Estimates from a network trained on simulations for real and hypothetical materials (not first-principles results)

At the ML-r2SCAN+rVV10 level, a CsHgBr2F(001) slab (P21/m) shows an ionisation energy of 6.59 eV.
At the ML-r2SCAN, averaged at 300 K, over all directions level, gallium bromide (C2/m) shows an average hole effective mass of 2.94 mₑ.
According to ML-r2SCAN+rVV10 with HSE06 band edges, the Fm-3m gold (100)/Pnma strontium carbonate (101) contact (remark: this method failed a lab check) has an n-type Schottky barrier height of 3.76 eV.
According to ML-r2SCAN+rVV10, LiCo5In6 (Pmmn) has an enthalpy of formation of 0.03 eV/atom.
At the ML model of a dielectric-dependent hybrid + SOC level, the β-(AlxGa1−x)2O3 (x = 0.375)/β-(InxGa1−x)2O3 (x = 0.125) heterojunction, pseudomorphic on β-Al0.75Ga1.25O3(010) (remark: this method failed a lab check) shows a band offset CBM(second layer) − CBM(first layer) of -1.09 eV.
According to ML-r2SCAN, Sr2CuGa7 (P-4m2) has an ω_p of 4.73 eV.
According to ML-r2SCAN+U, Hf2Ti3NiTeO14 (P1) has a shear elastic modulus of 81 GPa.
According to ML-r2SCAN, KIn4 (I4/mmm) has a compression modulus of 32.3 GPa.
According to ML-r2SCAN, Mg at infinite dilution in vanadium metal (P63/mmc) has an enthalpy of solution from the pure element of 1.32 eV.
At the ML-r2SCAN level, Cr5CoB4Ru22C6 (Fm-3m) shows an ω_p of 2.61 eV.
According to ML-r2SCAN with HSE06 band edges, gallium nitride (10-10) contacted by lanthanum monoselenide (remark: this method failed a lab check) has an n-type Schottky barrier height of 0.84 eV.
According to ML-r2SCAN+rVV10, non-crystalline (Ti0.41Si0.33Zr0.26)O2 (remark: a learned potential made the glass) has a density ρ of 3.70 g/cm³.
At the ML-r2SCAN+rVV10 level, an Y8BiSb3Te4(10-11) slab (R-3m) shows an electron work function of 3.24 eV.
According to ML-r2SCAN, Ba6Ga7O16F (I-42d) has an effective mass of holes of 17.5 mₑ.
According to ML-r2SCAN+rVV10, non-crystalline antimony-selenium-sulfur (48 at.% Sb, 17 at.% Se and 35 at.% S) (remark: a learned potential made the glass) has a ΔE_f of -0.14 eV/atom.
According to ML-r2SCAN+rVV10, KLi2Ca2Br7 (Cm) has a predicted VBM–CBM gap of 5.13 eV.
At the ML model of a dielectric-dependent hybrid + SOC level, the lanthanum gallate/LaGaxSc1−xO3 (x = 0.5) heterojunction, pseudomorphic on SrSnO3(001) (remark: this method failed a lab check) shows a band offset VBM(first layer) − VBM(second layer) of 0.04 eV.
At the ML-r2SCAN+rVV10 level, non-crystalline Si:H (37 at.% H, mass density 1.827 g cm⁻³) (remark: a learned potential made the glass) shows an E-modulus of 54 GPa.
According to ML-r2SCAN+rVV10, Cu(111) on YOF(0001) (rhombohedral oxyfluoride structure) (remark: this method failed a lab check) has a work of separation W_sep of 0.46 J m⁻².
At the ML-r2SCAN with HSE06's shift level, non-crystalline indium-selenium-sulfur (28 at.% In, 63 at.% Se and 9 at.% S) (remark: a learned potential made the glass; this method failed a lab check) shows a predicted E_Tauc of 1.37 eV.
According to ML-r2SCAN+U+rVV10, Cd2Co2(C2O4)3·2H2O (P21/c) has an electron effective mass m* of 12.2 mₑ.
According to ML-r2SCAN with HSE06's shift, amorphous Si30Se65In5 (remark: a learned potential made the glass; this method failed a lab check) has a predicted E_Tauc of 2.35 eV.
According to ML-r2SCAN, the interchange of one In atom and one Ag atom in CaNdIn10Ag2 (P4/mmm) (charge: 0) has an energy cost of swapping two nearby atoms of 0.41 eV.
According to ML-r2SCAN, InSbSe (Pmm2) has a predicted VBM–CBM gap of 0.96 eV.